Surrogate-model predictions for known or invented materials

[ML-DFT-r2SCAN] BaAu4Si2 in Cmmm: daylight through a 10 nm film = 27.4 %
[ML-DFT-r2SCAN] Mn₃In₄Ir₄Pt₃ in C2/m: daylight through a 10 nm film = 21.7 %
[ML-DFT-r2SCAN] FeRu₉W₂ in P4/mmm: daylight through a 10 nm film = 8.38 %
[ML-r²SCAN+rVV10] Ca₂RuAl in R3m: daylight through a 10 nm film = 36.2 %
[ML-DFT-r2SCAN] CePt₃B₂ in P6/mmm: daylight through a 10 nm film = 31.4 %
[ML-DFT-r2SCAN] NbNiIr in P63/mmc: daylight through a 10 nm film = 15.3 %
[ML-r²SCAN+rVV10] Zn₇In₂Te₉ in R3m: daylight through a 10 nm film = 57.0 %
[ML-DFT-r2SCAN] Ti4MoNi3 in Cmmm: daylight through a 10 nm film = 19.1 %